Machine-learning estimates, not calculations

{"compound": "body-centered cubic Na (111)/rhombohedral PdCoO₂ (011̄2) interface", "method": "ML-r2SCAN+rVV10", "work of interfacial separation [J/m^2]": 1.6}
{"compound": "cubic Ni₃Ge (111)/hexagonal Pt₂B (101̄0) interface", "method": "ML-r2SCAN+rVV10", "work of interfacial separation [J/m^2]": 3.6}